Surrogate-model predictions

We ran ML-estimated r2SCAN+rVV10 on Pb(001) on B-ended YB2(0001) (aluminium diboride structure) (remark: this method has passed no lab check, and failed one on pairs that react) and found that its ideal work of separation (W_sep) is 2.2 J m-2.

We ran ML-estimated r2SCAN+rVV10 on Fd-3m MgCu2(111) on Fm-3m DyH2(111) and found that its separation work is 2 J m-2.

We ran ML-estimated r2SCAN+rVV10 on BaO2(001) [I4/mmm] grown on LaOCl(001) [P4/nmm] and found that its separation work is 0.3 J m-2.

We ran ML-estimated r2SCAN+rVV10 on LaMg3(111) [Fm-3m] grown on CaSnF6(01-12) [R-3] (remark: this method failed a lab check: work of separation) and found that its separation work is 3.3 J m-2.

We ran ML-estimated r2SCAN+rVV10 on PdAs2(110) [Pa-3] grown on BaSnO3(100) [Pm-3m] (remark: this method failed a lab check: work of separation) and found that its separation work is 1 J m-2.

When MoS2(0001) [R3m] grown on CaCd2P2(0001) [P-3m1] is calculated with ML-estimated r2SCAN+rVV10, the separation work is 0.5 J m-2.

We ran ML-estimated r2SCAN+rVV10 on Na3As(0001) [P63/mmc] grown on SrGeTeO6(0001) [P312] and found that its separation work is 1.4 J m-2.

When V5Si3(110) [I4/mcm] grown on PtSb(10-10) [P63/mmc] is calculated with ML-estimated r2SCAN+rVV10, the separation work is 3 J m-2.

When Pm-3m CoGa(110) on Fm-3m ThO2(111) is calculated with ML-estimated r2SCAN+rVV10 (remark: this method failed a lab check: work of separation), the separation work is 0.8 J m-2.

When PdCoO2(0001) [R-3m] grown on CuI(0001)B [P63mc] is calculated with ML-estimated r2SCAN+rVV10 (remark: this method failed a lab check: work of separation), the separation work is 2 J m-2.

We ran ML-estimated r2SCAN+rVV10 on HfH2(112) [I4/mmm] grown on YOF(0001) [R-3m] (remark: this method failed a lab check: work of separation) and found that its separation work is 1.2 J m-2.

We ran ML-estimated r2SCAN+rVV10 on PdTe(10-10) [P63/mmc] grown on W2B(001) [I4/mcm] and found that its separation work is 3.2 J m-2.